Compound & Space group & System & Method & Remark & Result \\
\hline
Y$_{10}$Si$_{2}$NiIr$_{12}$Ru & Amm2 & - & ML-r²SCAN & - & C$_{66}$ 63.0 GPa \\
PdAgAu & I4mm & - & ML-r²SCAN & - & volume-normalized absorption cross section of a small nanosphere in water (700–1350 nm) 5.32 μm²/μm³ \\
Li$_{2}$HgSe & Fm$\bar{3}$m & - & ML-r2SCAN+rVV10 & - & net spin moment 0.000 Bohr magnetons per atom \\
YMg$_{2}$IrPt & P4/mmm & - & ML-r²SCAN & - & reflectance at 650 nm 58.3 % \\
CaNi$_{3}$Ge$_{2}$ & P6$_{3}$/mmc & - & ML-r²SCAN & - & volume-normalized absorption cross section of a small nanosphere in water (400–700 nm) 25.2 μm²/μm³ \\
Au$_{2}$Sb & Pm & - & ML-r²SCAN & - & unscreened Drude plasma energy 6.24 eV \\
Gd$_{3}$La$_{5}$O$_{12}$ & P1 & - & ML-r²SCAN & - & average elastic wave velocity v$_{m}$ 3.01 km s⁻¹ \\
RbAg$_{2}$HfBr$_{8}$ & P$\bar{1}$ & - & ML-r2SCAN+rVV10 & - & minimum principal-axis bare plasma energy ħω_p,min 0.20 eV \\
Fm-3m Ag(111) on R-3m Sr2NI(0001) & - & - & ML-r2SCAN+rVV10 & - & interface dipole potential step ΔV 0.55 eV \\
CaAlH$_{5}$ & Pna2$_{1}$ & - & ML-r²SCAN & - & max. longitudinal piezo coefficient d 12.9 pC/N \\
TbPO4 & I41/amd & - & ML-r²SCAN & - & summed IR intensity ΣI_IR 4541 km/mol \\
CdGaClO$_{6}$ & P$\bar{3}$1c & - & ML-r²SCAN & - & m* of holes parallel to the (001) plane 6.1 m0 \\
Sc$_{3}$Ru$_{2}$Ga$_{4}$ & C2/m & - & ML-r²SCAN & - & volume-normalized absorption cross section of a small nanosphere in water (400–700 nm) 13.7 μm²/μm³ \\
SrSm$_{2}$SnO$_{6}$ & R$\bar{3}$ & - & ML-r²SCAN & - & conduction-band density-of-states effective mass 0.47 m0 \\
HgSiO$_{3}$ & P2/c & - & ML-r²SCAN & - & F$_{vib}$ including zero-point energy at 200 K 64.4 meV/atom \\
AlZr$_{4}$C$_{3}$ & P6$_{3}$/mmc & - & ML-GGA-PBEsol & - & net spin moment 0.000 Bohr magnetons per atom \\
MnGa$_{2}$Ag$_{5}$SnW & Pmn2$_{1}$ & - & ML-r²SCAN & - & cohesive energy 3.32 eV atom⁻¹ \\
La2SnPd2 & P4/mbm & - & ML-r²SCAN & - & mean imaginary part of the interband dielectric function from 800 to 2500 nm 30.3 \\
AgHg2InS4 & Pmn21 & (100) surface, from the bulk band edges & ML-r²SCAN & - & EA 5.44 eV \\
SnB2O4 & Pbcn & Pt on B's site & ML-r2SCAN, against HSE06's band edges & - & deepest defect energy level (above the VBM or below the CBM, whichever is closer) 1.61 eV \\
MgZr$_{4}$SnC$_{2}$ & P$\bar{6}$m2 & - & ML-r²SCAN & - & ε$_{2}$^inter(3 eV) 11.0 \\
Dy$_{6}$MnTe$_{2}$ & P$\bar{6}$2m & - & ML-r2SCAN+rVV10 & - & C$_{12}$ 44 GPa \\
NdNbO$_{4}$ (110) grown on SiGe (110) & - & - & ML-r2SCAN+rVV10 & - & smallest cross-interface atomic separation 1.72 Å \\
KAg$_{2}$NbSe$_{4}$ & Ama2 & substitutional Ga on the Nb site & ML-r2SCAN+rVV10, against HSE06's band edges & - & deepest defect energy level (above the VBM or below the CBM, whichever is closer) 0.69 eV \\
CaZr$_{2}$S$_{4}$ & Cmcm & - & ML-r²SCAN & - & reflectance at 650 nm 25.7 % \\
NbV$_{2}$Cr$_{3}$C$_{6}$ & I4$_{1}$md & - & ML-r²SCAN & - & θ$_{Debye}$ 847 K \\
Y$_{2}$O & Cmcm & - & ML-r2SCAN+rVV10 & probably metallic, and in good metals electrons carry most of the heat & κ$_{L}$,min 0.810 W m-1 K-1 \\
Cd$_{6}$Se$_{5}$O & P1 & - & ML-r²SCAN & - & F$_{vib}$ including zero-point energy at 1000 K -475 meV/atom \\
CoSnCl$_{6}$ & R$\bar{3}$ & - & ML-r2SCAN+U & - & Debye characteristic temperature from the first moment of the phonon spectrum 340 K \\
GeSbF$_{5}$ & P1 & - & ML-r2SCAN+rVV10 shifted to the HSE06 gap & - & refractive index at 589 nm 1.72 \\
Ge(SeO3)2 & Pa-3 & Cl on O's site & ML-r2SCAN with HSE06 band edges & further charges may be stable & (0/+1) defect level below the bottom of the conduction band 2.19 eV \\
CaPd$_{6}$Ga$_{4}$ & P$\bar{6}$m2 & - & ML-r²SCAN & - & L* (CIELAB colour) 79.1 \\